Properties predicted by machine learning for materials that may not exist

ML-HSE predicts that an AgKSe(021) slab [#63] (from the bulk band edges) has an ionization energy of 4.60 eV.
ML-HSE predicts that a TiAgDyO4(100) slab [#129] (from the bulk band edges) (remark: 4f levels left out) has an ionization energy of 6.21 eV.